1. BaAg2AuIn (space group Imm2), (100) surface: ML-r²SCAN electron work function 3.45 eV
2. crystalline Hf3MoC4 on amorphous HfO2 with 7 O/nm² between them: ML-r²SCAN (remark: a learned potential made the glass; this method failed a lab check) WF_eff 3.87 eV
3. single-layer MoSe2 on a Cr(100) electrode: ML-r2SCAN+rVV10 with HSE06 band edges (remark: this method failed a lab check) Schottky barrier Φn 0.77 eV
4. CdCu2O8P3U (space group No. 2): ML-HSE06 high-frequency dielectric constant 4.04
5. As4B3In (space group No. 215), In-on-B antisite, under the most favorable growth conditions for the defect: ML-r2SCAN+rVV10 with HSE06 band edges (remark: further charges may be stable) defect formation energy with EF halfway between the VBM and CBM 0.77 eV
6. Al2Ti2O7 (space group P1), Ti on Al's site: ML-DD-RSH-CAM (remark: further charges may be stable) trap level Et − Ev (0/-) 5.28 eV
7. amorphous Al0.55Si0.32B0.13OxNy (N/(N+O) = 0.1): ML-r2SCAN+rVV10 (remark: a learned potential made the glass) Young's modulus 114 GPa
8. MoAl2 (space group Fddd), (311) surface: ML-r²SCAN electron work function 4.45 eV
9. Sc3Mg2 (space group Cmc21): ML-r2SCAN+rVV10 bulk elastic modulus 49.8 GPa
10. CHfNSc (space group No. 129), (001)-oriented surface: ML-r²SCAN electron work function 3.38 eV
11. amorphous As22B8Ge7S63: ML-r2SCAN with HSE06's shift (remark: a learned potential made the glass; this method failed a lab check) predicted optical band gap (Tauc) 2.29 eV
12. CaHgMo2O8 (space group No. 82), temp. 300 K: ML-r²SCAN monoisotopic lattice thermal conductivity 1.73 W/m-K
13. B12BiCl48Sc3 (space group No. 65): ML-r²SCAN low-frequency dielectric constant 4.84
14. Zr-terminated CaZrO3(010)/Ga(010) interface: ML-r2SCAN+rVV10 with HSE06 band edges Schottky barrier Φn 2.04 eV
15. F5K2OV (space group No. 8): ML-r²SCAN E_form -3.06 eV atom⁻¹
16. Hf3NbSiTa (space group No. 5), (22-1)-oriented surface: ML-r²SCAN surface formation energy 2.22 J m-2
17. Be3Ga3Si2 (space group No. 8), (001)-oriented surface: ML-r²SCAN surface formation energy 0.72 J m-2
18. ZrZn2 in contact with AlP(001): ML-r²SCAN specific interfacial energy 0.35 J m-2
19. O3SrTi (space group No. 161), (11-20)-oriented surface: ML-r²SCAN surface formation energy 1.24 J m-2
20. ScAsO4 (space group C2/m): ML-r2SCANh low-frequency dielectric constant 10.0
21. FeGaGeO5 (space group No. 14): ML-r2SCAN+rVV10 E_form -1.87 eV atom⁻¹
22. Hf7O16Sr2 (space group No. 142), neutral O-site vacancy, μ_O at the O-rich limit: ML-r²SCAN defect formation energy 6.38 eV
23. B6Cs4P11 (space group No. 196), temperature: 300: ML-r²SCAN isotopically pure average lattice thermal conductivity at 300 K (r2SCAN, BTE) 0.44 W/m-K
24. amorphous Si45S46Ag9: ML-r2SCAN+rVV10 (remark: a learned potential made the glass) Young's modulus 43.5 GPa